Neural-network predictions for real and hypothetical materials:

melt-quenched amorphous B-P-K-O (cation ratio B:P:K = 36:36:28) / ML-r²SCAN with HSE06's shift (remark: a learned potential made the glass; this method failed a lab check) / estimated optical band gap Eg from the Tauc plot: 7.1 eV
amorphous Si78Y22 oxide / ML-r²SCAN with HSE06's shift (remark: a learned potential made the glass; this method failed a lab check) / estimated optical band gap Eg from the Tauc plot: 6.6 eV